Formula; Theory; Unrelaxed work of separation [J/m²]
monolayer α-In2Se3 (octahedral In down) on TiN(100); ML-r2SCAN+rVV10; 1.0
monolayer SnS on 1T-TaSe2; ML-r2SCAN+rVV10; 0.4
monolayer α-In2Se3 (tetrahedral In down) on NiSi2(111); ML-r2SCAN+rVV10; 0.3
1L-HfSe2/VTe2 interface; ML-r2SCAN+rVV10; 0.3